These calculated values have been blurred a little, so none is exact.

Using approximate HSE, we find that the metastable transition level ε(+/0) measured down from the CBM for the (Hf_La–H_i) defect complex in A-lanthanum sesquioxide is 4.2 eV.
Note that the approximate r2SCAN+rVV10 with HSE06 band edges electron barrier height for P42/mnm IrO2(100) on F-43m InAs(110) (remark: this method failed a lab check: a barrier's change between two metals on one substrate) is about 0.1 eV.
Modelling diffusion of the Mo_W-Va_W complex in wolfram with approximate r²SCAN, one finds that the activation energy of diffusion is about 5.81 eV.
Result for GaAs0.25Sb0.75/In0.4375Ga0.5625P0.3125Sb0.6875 on InAs(110), approximate HSE06+SOC level, conduction band offset ΔEc (positive if lower in the first layer): about 0.1 eV.
Result for sample 3 of the Ge/amorphous Ti0.50Ge0.50 junction with Ge replaced by B at site 5 of the film (neighbour shell of 5 Ti and 3 Ge), approximate r2SCAN (VASP, unrelaxed, k points: 4) level, segregation energy ΔE_seg vs. bulk: about -0.16 eV.
Note on the (C_O–Ca_Zr) defect complex in monoclinic zirconium(IV) oxide (remark: the host may rearrange around C_O–Ca_Zr(+2)): metastable transition level ε(3+/2+) measured down from the CBM with approximate HSE is about 3.16 eV.
